Compound, Symmetry, System, Method, Ionization energy [eV]
cubic cesium copper gallium chloride Cs2CuGaCl6(111) slab, No. 225, -, ML-r2SCAN meta-GGA, 4.8
LiVSb2, I-42d, (102) surface, ML-r2SCAN meta-GGA, 4.5
monoclinic Li10Au3Zn4GaZr2As10(100) slab, No. 5, -, ML-r2SCAN meta-GGA, 3.9
rhombohedral lead bismuth sulfide PbBi2S4(10-17) slab, No. 166, -, ML-r2SCAN+rVV10, 5.4
hexagonal Y3CuSiSe7(10-10) slab, No. 173, -, ML-r2SCAN meta-GGA, 5.6
tetragonal bismuth indium sulfide BiIn2S4(100) slab, No. 126, -, ML-r2SCAN+rVV10, 6.5
C5H8N2O2, Pnma, (100) surface, ML-r2SCAN meta-GGA, 5.4
triclinic zinc lead fluoride Zn2PbF8(001) slab, No. 2, -, ML-r2SCAN+rVV10, 9.6
rhombohedral cesium rubidium silver chloride Cs3Rb2AgCl6(10-11) slab, No. 166, -, ML-r2SCAN meta-GGA, 4.8
tetragonal potassium yttrium nickel oxide KYNi2O4(001) slab, No. 123, -, ML-r2SCAN meta-GGA, 1.2
tetragonal Ba4B2Te2S5(100) slab, No. 127, -, ML-r2SCAN+rVV10, 4.6
monoclinic sodium neptunium oxide NaNpO2(010) slab, No. 14, -, ML-r2SCAN+rVV10, 2.0
monoclinic LiZnMgAlS4(010) slab, No. 7, -, ML-r2SCAN meta-GGA, 6.6
tetragonal Sn8Ge3Pb21O40(101) slab, No. 121, -, ML-r2SCAN meta-GGA, 4.8
orthorhombic AlAsO4(171) slab, No. 65, -, ML-r2SCAN meta-GGA, 7.9
YSe2, P21/c, (100) surface, ML-r2SCAN+rVV10, 5.6
CoP4O12, P-1, (010) surface, ML-r2SCAN+U, 8.9
orthorhombic cesium indium oxide CsInO2(100) slab, No. 33, -, ML-r2SCAN meta-GGA, 3.9
BeGaAsTe, Pmn21, (010) surface, ML-r2SCAN+rVV10, 5.1
trigonal Sr3GeO4(10-11) slab, No. 164, -, ML-r2SCAN meta-GGA, 3.3
trigonal barium magnesium iridium oxide Ba2MgIrO6(0001) slab, No. 164, -, ML-r2SCAN+U, 3.9
SiC, F-43m, (111) surface, ML-r2SCAN+rVV10, 5.3
Ca2NiWO6, P21/c, (010) surface, ML-r2SCAN meta-GGA, 6.2
orthorhombic yttrium scandium oxide YScO3(110) slab, No. 73, -, ML-r2SCAN meta-GGA, 5.4
rhombohedral CdInPTe(11-20) slab, No. 160, -, ML-r2SCAN meta-GGA, 5.4
orthorhombic yttrium gold oxide YAuO3(100) slab, No. 57, -, ML-r2SCAN meta-GGA, 5.5
orthorhombic K9La3B6W2O24(010) slab, No. 58, -, ML-r2SCAN meta-GGA, 4.2
orthorhombic calcium gallium sulfide CaGa2S4(001) slab, No. 70, -, ML-r2SCAN meta-GGA, 5.1
monoclinic radium aluminum scandium oxide Ra2AlScO6(010) slab, No. 8, -, ML-r2SCAN meta-GGA, 4.6
Na3Th2RuSe4Br21, P-1, (100) surface, ML-r2SCAN+rVV10, 6.3
triclinic C15H14Cl2(101) slab, No. 2, -, ML-r2SCAN+rVV10, 5.6
rhombohedral cadmium titanium oxide CdTiO3(0001) slab, No. 148, -, ML-r2SCAN+U, 5.9